## SiO₂/HfO₂ (amorphous, oxide dipole layer with Al/Pa = 75/25)
ML-DFT-r2SCAN results
remark: a learned potential made the glass; this method failed a lab check; the HfO2 is largely crystalline
threshold shift: 0.11 V

## amorphous SiO2/HfO2 with an oxide layer of 75% La and 25% Te
ML-DFT-r2SCAN results
remark: a learned potential made the glass; this method failed a lab check; the HfO2 is largely crystalline
threshold shift: -0.62 V

## amorphous SiO2/HfO2 with an oxide layer of 75% Sr and 25% W
ML-DFT-r2SCAN results
remark: a learned potential made the glass; this method failed a lab check; the HfO2 is largely crystalline
threshold shift: -0.91 V

## SiO₂/HfO₂ (amorphous, oxide dipole layer with Tb/Sc = 50/50)
ML-DFT-r2SCAN results
remark: a learned potential made the glass; this method failed a lab check; the HfO2 is largely crystalline
threshold shift: -0.29 V

## SiO₂/HfO₂ (amorphous, oxide dipole layer with Cs/Ti = 50/50)
ML-DFT-r2SCAN results
remark: a learned potential made the glass; this method failed a lab check; the HfO2 is largely crystalline
threshold shift: -1.13 V

## SiO₂/HfO₂ (amorphous, oxide dipole layer with Gd/La = 50/50)
ML-DFT-r2SCAN results
remark: a learned potential made the glass; this method failed a lab check; the HfO2 is largely crystalline
threshold shift: -0.56 V

## amorphous SiO2/HfO2 with an oxide layer of 75% Pa and 25% Po
ML-DFT-r2SCAN results
remark: a learned potential made the glass; this method failed a lab check; the HfO2 is largely crystalline
threshold shift: -0.61 V

## SiO₂/HfO₂ (amorphous, oxide dipole layer with Tc/Ge = 50/50)
ML-DFT-r2SCAN results
remark: a learned potential made the glass; this method failed a lab check; the HfO2 is largely crystalline
threshold shift: -0.16 V

## amorphous SiO₂–HfO₂ dielectric stack incorporating an interlayer of neodymium oxide
ML-DFT-r2SCAN results
remark: a learned potential made the glass; this method failed a lab check; the HfO2 is largely crystalline
threshold shift: -0.57 V

## SiO₂/HfO₂ (amorphous, oxide dipole layer with Na/Pm = 50/50)
ML-DFT-r2SCAN results
remark: a learned potential made the glass; this method failed a lab check; the HfO2 is largely crystalline
threshold shift: -1.14 V

## SiO₂/HfO₂ (amorphous, oxide dipole layer with Y/Ag = 75/25)
ML-DFT-r2SCAN results
remark: a learned potential made the glass; this method failed a lab check; the HfO2 is largely crystalline
threshold shift: -0.70 V

## amorphous SiO2/HfO2 with an oxide layer of 50% Ag and 50% In
ML-DFT-r2SCAN results
remark: a learned potential made the glass; this method failed a lab check; the HfO2 is largely crystalline
threshold shift: -0.67 V

## SiO₂/HfO₂ (amorphous, oxide dipole layer with V/In = 75/25)
ML-DFT-r2SCAN results
remark: a learned potential made the glass; this method failed a lab check; the HfO2 is largely crystalline
threshold shift: -0.18 V

## SiO₂/HfO₂ (amorphous, oxide dipole layer with Sr/Yb = 75/25)
ML-DFT-r2SCAN results
remark: a learned potential made the glass; this method failed a lab check; the HfO2 is largely crystalline
threshold shift: -0.98 V

## SiO₂/HfO₂ (amorphous, oxide dipole layer with Ge/B = 75/25)
ML-DFT-r2SCAN results
remark: a learned potential made the glass; this method failed a lab check; the HfO2 is largely crystalline
threshold shift: -0.11 V

## amorphous SiO2/HfO2 with an oxide layer of 75% Sr and 25% Ce
ML-DFT-r2SCAN results
remark: a learned potential made the glass; this method failed a lab check; the HfO2 is largely crystalline
threshold shift: -0.91 V

## amorphous SiO₂–HfO₂ dielectric stack whose Mg–V–O interlayer contains 3.6×10¹⁴ cations per square centimetre (50% Mg and 50% V)
ML-DFT-r2SCAN results
remark: a learned potential made the glass; this method failed a lab check; the HfO2 is largely crystalline
threshold shift: -0.20 V

## amorphous SiO2/HfO2 with an oxide layer of 50% Po and 50% Yb
ML-DFT-r2SCAN results
remark: a learned potential made the glass; this method failed a lab check; the HfO2 is largely crystalline
threshold shift: -0.69 V

## amorphous SiO2/HfO2 with an oxide layer of 75% C and 25% Ag
ML-DFT-r2SCAN results
remark: a learned potential made the glass; this method failed a lab check; the HfO2 is largely crystalline
threshold shift: -0.99 V

## amorphous SiO2/HfO2 with an oxide layer of 75% Ca and 25% Ga
ML-DFT-r2SCAN results
remark: a learned potential made the glass; this method failed a lab check; the HfO2 is largely crystalline
threshold shift: -0.66 V

## SiO₂/HfO₂ (amorphous, oxide dipole layer with B/Tc = 75/25)
ML-DFT-r2SCAN results
remark: a learned potential made the glass; this method failed a lab check; the HfO2 is largely crystalline
threshold shift: -0.25 V

## SiO₂/HfO₂ (amorphous, oxide dipole layer with Ca/B = 75/25)
ML-DFT-r2SCAN results
remark: a learned potential made the glass; this method failed a lab check; the HfO2 is largely crystalline
threshold shift: -0.72 V

## SiO₂/HfO₂ (amorphous, oxide dipole layer with Pb/Ac = 75/25)
ML-DFT-r2SCAN results
remark: a learned potential made the glass; this method failed a lab check; the HfO2 is largely crystalline
threshold shift: -0.87 V

## SiO₂/HfO₂ (amorphous, oxide dipole layer with Sc/Nd = 75/25)
ML-DFT-r2SCAN results
remark: a learned potential made the glass; this method failed a lab check; the HfO2 is largely crystalline
threshold shift: -0.26 V

## SiO₂/HfO₂ (amorphous, oxide dipole layer with Ac/Tb = 75/25)
ML-DFT-r2SCAN results
remark: a learned potential made the glass; this method failed a lab check; the HfO2 is largely crystalline
threshold shift: -0.56 V

## amorphous SiO₂–HfO₂ dielectric stack incorporating an interlayer of tellurium oxide
ML-DFT-r2SCAN results
remark: a learned potential made the glass; this method failed a lab check; the HfO2 is largely crystalline
threshold shift: -0.91 V

## SiO₂/HfO₂ (amorphous, oxide dipole layer with Ta/Tl = 75/25)
ML-DFT-r2SCAN results
remark: a learned potential made the glass; this method failed a lab check; the HfO2 is largely crystalline
threshold shift: -0.45 V

## SiO₂/HfO₂ (amorphous, oxide dipole layer with C/Ba = 75/25)
ML-DFT-r2SCAN results
remark: a learned potential made the glass; this method failed a lab check; the HfO2 is largely crystalline
threshold shift: -0.97 V

## amorphous SiO2/HfO2 with an oxide layer of 50% Ga and 50% Ge
ML-DFT-r2SCAN results
remark: a learned potential made the glass; this method failed a lab check; the HfO2 is largely crystalline
threshold shift: 0.07 V

## amorphous SiO2/HfO2 with an oxide layer of Ti
ML-DFT-r2SCAN results
remark: a learned potential made the glass; this method failed a lab check; the HfO2 is largely crystalline
threshold shift: -0.09 V

## SiO₂/HfO₂ (amorphous, oxide dipole layer with Ac/Tm = 50/50)
ML-DFT-r2SCAN results
remark: a learned potential made the glass; this method failed a lab check; the HfO2 is largely crystalline
threshold shift: -0.43 V

## amorphous SiO2/HfO2 with an oxide layer of 75% Y and 25% Dy
ML-DFT-r2SCAN results
remark: a learned potential made the glass; this method failed a lab check; the HfO2 is largely crystalline
threshold shift: -0.39 V